Surrogate-model predictions

{"formula": "P4/nmm ZrSiSe(001)/P4̄m2 Ga₂AsP(001) [zincblende (100)]", "xc": "ML-estimated r2SCAN+rVV10", "remark": "this method failed a lab check: work of separation", "work of separation [J/m²]": 0.3}
{"formula": "Fm3̄m Pt(111)/R32 Ni₃Se₂(101̄1)", "xc": "ML-estimated r2SCAN+rVV10", "work of separation [J/m²]": 2.3}
{"formula": "Pm3̄m HoHg(111)/I4/mmm VNi₃(112)", "xc": "ML-estimated r2SCAN+rVV10", "work of separation [J/m²]": 3.2}
{"formula": "olivine-structured BeAl₂O₄(100)/Zr(0001) interface", "xc": "ML-estimated r2SCAN+rVV10", "remark": "this method failed a lab check: a work of adhesion's change between two substrates", "work of separation [J/m²]": 2.3}
{"formula": "P6₃/mmc Hf(101̄0)/Cmcm TaB(010)", "xc": "ML-estimated r2SCAN+rVV10", "work of separation [J/m²]": 5.3}
{"formula": "Fm3̄m Pd(100)/P4₁32 Ta₃Al₂C(100)", "xc": "ML-estimated r2SCAN+rVV10", "work of separation [J/m²]": 4.9}
{"formula": "P6₃/mmc Re(0001)/P6₃/mmc Ti₃Al(101̄0)", "xc": "ML-estimated r2SCAN+rVV10", "work of separation [J/m²]": 5.4}
{"formula": "Pnma TiSi(210)/Pm3̄n Mo₃Ge(100)", "xc": "ML-estimated r2SCAN+rVV10", "work of separation [J/m²]": 4.1}
{"formula": "Fm3̄m Co₂MnSn(100)/C2/m TiO(201̄)", "xc": "ML-estimated r2SCAN+rVV10", "work of separation [J/m²]": 4}
{"formula": "I4/mcm Co₂B(101)/P4/mmm TiAl(110)", "xc": "ML-estimated r2SCAN+rVV10", "work of separation [J/m²]": 4.5}
{"formula": "P63/mmc Ru(10-11) on Fm-3m K2PdCl6(110)", "xc": "ML-estimated r2SCAN+rVV10", "remark": "this method failed a lab check: work of separation", "work of separation [J/m²]": 1.8}
{"formula": "P6₃/mcm Hf₅Si₃(101̄0)/I4/mmm NbGa₃(001)", "xc": "ML-estimated r2SCAN+rVV10", "work of separation [J/m²]": 3.8}